Formula  Symmetry  Case  Functional  Result
C4H8BCl4LiO  P2_1/c, No. 14  -  ML-r²SCAN+rVV10  hole mass 13.5 m_e
C8H8BaNO2  P2_1/c, No. 14  -  ML-r²SCAN+rVV10  hole mass 8.4 m_e
ScTiWO6  P4_2nm, No. 102  -  ML-r²SCAN+U  hole mass 8.8 m_e
Rb4CdF6  R-3c, No. 167  -  ML-r²SCAN+rVV10  hole mass 19.6 m_e
Sr3Zn4InAsS7  R3m, No. 160  -  ML-r2SCAN meta-GGA  hole mass 0.79 m_e
Ba5Sr5Sb6F2  P4/nmm, No. 129  -  ML-r²SCAN+rVV10  hole mass 0.52 m_e
CuCo4GaS8  F-43m, No. 216  -  ML-r2SCAN meta-GGA  hole mass 3.4 m_e
MgSe (magnesium selenide)  Fm-3m, No. 225  -  ML-r2SCAN meta-GGA  hole mass 0.84 m_e
Dy6FeCuAsO14  P1, No. 1  -  ML-r2SCAN meta-GGA  hole mass 13.4 m_e
C10H22O4SeGe2  P-1  -  ML-r²SCAN+rVV10  hole mass 11.2 m_e
Ac3ScO6  P-1, No. 2  -  ML-r2SCAN meta-GGA  hole mass 3.7 m_e
MgInAgHgS4  P-1, No. 2  carriers: holes  ML-HSE06 with spin-orbit coupling where it matters, averaged at 300 K  mean hole mass in HSE06 1.22 mₑ
SrCuO2I  Cmcm, No. 63  -  ML-r2SCAN meta-GGA  hole mass 1.15 m_e
Tl2YP2S7  C2/m  -  ML-r²SCAN+rVV10  hole mass 1.67 m_e
Cu2H25C22Br9N2  P-1, No. 2  -  ML-r²SCAN+rVV10  hole mass 11.3 m_e
Cs2NaLiSe2  C222  -  ML-r²SCAN+rVV10  hole mass 2.18 m_e